Machine-learning estimates, not calculations

According to ML-r²SCAN+rVV10, Fm-3m InTe(110) on Fm-3m Cs2ZrCl6(110) (remark: this method failed a lab check: work of separation) has a work of separation of 0.17 J/m².
At the ML-r²SCAN+rVV10 level, a film of Pd3S(110) (Cmcm) on Rh2O3(100) (Pbcn) (remark: this method failed a lab check: work of separation) shows a work of separation of 1.87 J/m².
At the ML-r²SCAN+rVV10 level, a film of Cr(100) (Im-3m) on Nb(110) (Im-3m) shows a work of separation of 3.36 J/m².
According to ML-r²SCAN+rVV10, a film of LiPb(11-20) (R-3m) on As2Se3(010) (P2_1/c) (remark: this method failed a lab check: work of separation) has a work of separation of 0.54 J/m².
According to ML-r²SCAN+rVV10, La(111) on IrO2(101) (rutile structure) (remark: this method has passed no lab check, and failed one on pairs that react) has a work of separation of 5.14 J/m².
At the ML-r²SCAN+rVV10 level, a film of NiB(111) (Cmcm) on Fe(110) (Im-3m) shows a work of separation of 4.73 J/m².
According to ML-r²SCAN+rVV10, C2/c ZnSiO3(110) on I-42d ZnCN2(110) has a work of separation of 0.85 J/m².
According to ML-r²SCAN+rVV10, P63/mmc Ru(10-10) on Cmc21 BaZnF4(010) (remark: this method failed a lab check: work of separation) has a work of separation of 0.64 J/m².
At the ML-r²SCAN+rVV10 level, a film of BAsO4(100) (I-4) on RuGa2(010) (Fddd) shows a work of separation of 0.58 J/m².
At the ML-r²SCAN+rVV10 level, a film of RuO2(110) (P4_2/mnm) on FeAl3Si2(100) (Pbcn) shows a work of separation of 2.72 J/m².
At the ML-r²SCAN+rVV10 level, a film of TiAl(101) (P4/mmm) on Al(110) (Fm-3m) shows a work of separation of 2.68 J/m².
According to ML-r²SCAN+rVV10, a film of AlP(110) (F-43m) on CaMg2Sb2(0001) (P-3m1) has a work of separation of 0.91 J/m².
At the ML-r²SCAN+rVV10 level, R-3 Mo3Te4(01-12) on R-3m B(11-20) (remark: this method failed a lab check: work of separation) shows a work of separation of 1.39 J/m².
At the ML-r²SCAN+rVV10 level, a film of Nb2C(011) (Pnma) on Sr3Sn2O7(100) (Cmcm) (remark: this method failed a lab check: work of separation) shows a work of separation of 1.52 J/m².
At the ML-r²SCAN+rVV10 level, a film of Sb2Te(0001) (P-3m1) on Cr(111) (Im-3m) shows a work of separation of 2.46 J/m².
At the ML-r²SCAN+rVV10 level, a film of HfN(100) (Fm-3m) on MgSiN2(010) (Pna2_1) (remark: this method failed a lab check: work of separation) shows a work of separation of 1.75 J/m².